# Output of a DFT surrogate for real and hypothetical materials

rhombohedral TiTaAuN in R$\bar{3}$m by ML-DFT (r2SCAN) -> plasma frequency along the direction where it is lowest 3.4 eV